Surrogate-model predictions

SiC (P63mc), Cu migration by the vacancy mechanism, 4H, on C's site, paired with a vacancy of C, charge +1
functional: surrogate HSE06
migration barrier: 3.95 eV

HfZrO4 (Pc), Ca on Hf's site next to Si on O's site, an ordered alloy
functional: estimated HSE06
binding energy (energy cost of separating the pair) for Ca_Hf²⁻ + Si_O²⁺ → (Ca_Hf-Si_O)⁰: 1.32 eV

cubic indium monophosphide (F4̄3m, no. 216), W–Al complex (W_In–Al_In)
functional: ML-predicted HSE06
remark: shallow levels aren't counted
(2+/+) defect level above the top of the valence band: 0.69 eV

elemental silicon-I, N–Ag complex (N_Si–Ag_Si)
functional: estimated HSE06
binding energy (energy cost of separating the pair) for neutral pair from neutral constituents: 1.88 eV